We used a machine-learned model to estimate what the named method would give for every value below; these are not calculations or measurements. Some random noise has been added.

For O on N's site next to interstitial Ni in BN (F-43m), we find the ML-predicted HSE association energy for neutral defects (energy cost of separating the pair) to be 2.3 eV.
Method: ML-predicted r²SCAN; property: energy of segregation (dopant at the optimal interface site minus dopant in the semiconductor); structure: the Ru/Si (110) heterointerface hosting S at a site normally held by Si (remark: an idealized interface); value: -2.3 eV.
Modelling As on Ce's site next to H on O's site in ceria (CeO2) (Fm-3m) with ML-predicted HSE, one finds that the binding energy (positive if they attract) (between neutral defects) is 2.6 eV.
The entry for a film of CuAu (101) on MoO2 (-101) with H at 9.2 atoms per nm² at the interface (remark: not checked against measurements) records the ML-predicted r²SCAN relaxed interfacial work of separation as about 0.1 J/m2.
If you need the complex binding energy (positive means attraction) for neutral defects for the Nbᵢ-Nbᵢ associate in monoclinic zirconium(IV) oxide (#14), ML-predicted HSE gives 0.0 eV.
For the Fe-H pair (Fe_Ge–Hᵢ) in zinc-blende SiGe (No. 216, modeled as an ordered alloy), the ML-predicted HSE binding energy for neutral defects (positive if bound) is about 2.2 eV.
Note on a single Ti interstitial added to the Bi4V complex in diamond cubic Si: trap binding energy (last interstitial only, all species neutral, positive if trapped) with ML-predicted HSE is about 0.63 eV.
If ML-predicted r²SCAN is used for the YSb/SiGe (110) heterointerface hosting a single Sb atom replacing Si (remark: an idealized interface), the resulting segregation energy (energy change on moving the dopant from inside the semiconductor to its most stable interface site) is -1.96 eV.
This section concerns the V_C–Ag_i complex in zinc blende CSi, whose binding energy (positive if they attract) (between neutral defects) in ML-predicted HSE is about 6.0 eV.
Applied to an interface holding P impurities at 1.3e15 cm⁻² between Cd (0001) and Mo-terminated SrMoO3 (001) (remark: this method has passed no lab check, and failed one on pairs that react), ML-predicted r2SCAN+rVV10 gives the work of separation (relaxed, with the impurity staying on whichever surface gives the lower energy) as 0.9 J/m2.
If ML-predicted HSE is used for a complex of an added H atom on top of the layer and an empty Mo lattice site at nearest-neighbour separation in single-layer MoTe2, the resulting binding energy (separated minus paired, all defects neutral) is 0.98 eV.
The ML-predicted HSE number for the trapping energy (energy released when the neutral cluster binds one more neutral interstitial) of a single GeV defect in diamond cubic Si (Fd-3m) with the Li_i defect attached is 1.66 eV.
ML-predicted r2SCAN+rVV10 relaxed work of separation (cost per unit area of detaching the film, with the impurity on the more favourable face) for Ga (010) on polar orthorhombic hafnia-structured ZrO2 (110) with 1.8e14 atoms/cm² of N where the two meet (remark: this method failed a lab check: a work of adhesion's change between two substrates): about 1.18 J/m2.
